Learned estimates of DFT results for possibly hypothetical materials

Crystal  Theory  Remark  Effective gate work function φm,eff [eV]
crystalline HfNiN2 on amorphous Al2O3  ML-r²SCAN  a learned potential made the glass; this method failed a lab check  3.87
Ta3Si/a-SiO2 gate stack  ML-r²SCAN  a learned potential made the glass; this method failed a lab check  4.14
crystalline Ir3Sc on amorphous HfO2  ML-r²SCAN  a learned potential made the glass; this method failed a lab check  4.34
Mo3Mg on amorphous ZrO2  ML-r²SCAN  a learned potential made the glass; this method failed a lab check  3.65
Sr3Ru on amorphous ZrO2 with 2 O/nm² between them  ML-r²SCAN  a learned potential made the glass; this method failed a lab check  3.47
Sr3Ta on amorphous SiO2  ML-r²SCAN  a learned potential made the glass; this method failed a lab check  2.88
TaGe3/a-ZrO2 gate stack, interfacial oxygen 2 nm⁻²  ML-r²SCAN  a learned potential made the glass; this method failed a lab check  4.35
BaHf on amorphous SiO2  ML-r²SCAN  a learned potential made the glass; this method failed a lab check  2.79
crystalline MoZn/a-Al2O3 gate stack  ML-r²SCAN  a learned potential made the glass; this method failed a lab check  4.16
SiW on amorphous ZrO2  ML-r²SCAN  a learned potential made the glass; this method failed a lab check  4.05
crystalline Pt3NiN4/a-Al2O3 gate stack  ML-r²SCAN  a learned potential made the glass; this method failed a lab check  4.81
Re3Fe on amorphous ZrO2  ML-r²SCAN  a learned potential made the glass; this method failed a lab check  4.28
crystalline Ta3TiC4/a-Al2O3 gate stack, interfacial oxygen 2 nm⁻²  ML-r²SCAN  a learned potential made the glass; this method failed a lab check  5.10
AlSr/a-Al2O3 gate stack, interfacial oxygen 4.5 nm⁻²  ML-r²SCAN  a learned potential made the glass; this method failed a lab check  3.18
Os3Sn/a-Al2O3 gate stack, interfacial oxygen 4.5 nm⁻²  ML-r²SCAN  a learned potential made the glass; this method failed a lab check  5.12
crystalline AgPt on amorphous Al2O3 with 4.5 O/nm² between them  ML-r²SCAN  a learned potential made the glass; this method failed a lab check  6.22
Ta3Mo/a-SiO2 gate stack  ML-r²SCAN  a learned potential made the glass; this method failed a lab check  4.04
crystalline Zr3TaC4/a-HfO2 gate stack  ML-r²SCAN  a learned potential made the glass; this method failed a lab check  4.14
Ta3Tc/a-HfO2 gate stack  ML-r²SCAN  a learned potential made the glass; this method failed a lab check  3.78
crystalline W3ZrC4/a-HfO2 gate stack, interfacial oxygen 7 nm⁻²  ML-r²SCAN  a learned potential made the glass; this method failed a lab check  4.11
crystalline IrCd/a-HfSiO4 gate stack  ML-r²SCAN  a learned potential made the glass; this method failed a lab check  4.65
crystalline Hf3ScN4/a-Al2O3 gate stack  ML-r²SCAN  a learned potential made the glass; this method failed a lab check  4.91
largely disordered Tl3Ir/a-HfO2 gate stack  ML-r²SCAN  a learned potential made the glass; this method failed a lab check  3.98
crystalline ReTaC2/a-HfSiO4 gate stack  ML-r²SCAN  a learned potential made the glass; this method failed a lab check  4.42
Mg3Ba/a-ZrO2 gate stack  ML-r²SCAN  a learned potential made the glass; this method failed a lab check  3.52
crystalline Hf3NbN4/a-HfO2 gate stack  ML-r²SCAN  a learned potential made the glass; this method failed a lab check  3.46
Y3Ir/a-Al2O3 gate stack, interfacial oxygen 7 nm⁻²  ML-r²SCAN  a learned potential made the glass; this method failed a lab check  3.20
crystalline RuC on amorphous HfO2 with 7 O/nm² between them  ML-r²SCAN  a learned potential made the glass; this method failed a lab check  4.80
crystalline ReNb on amorphous HfO2  ML-r²SCAN  a learned potential made the glass; this method failed a lab check  3.98
W3Sn/a-SiO2 gate stack  ML-r²SCAN  a learned potential made the glass; this method failed a lab check  4.41
largely disordered Mg3Ni/a-ZrO2 gate stack  ML-r²SCAN  a learned potential made the glass; this method failed a lab check  3.49
largely disordered NbPt/a-Al2O3 gate stack  ML-r²SCAN  a learned potential made the glass; this method failed a lab check  4.41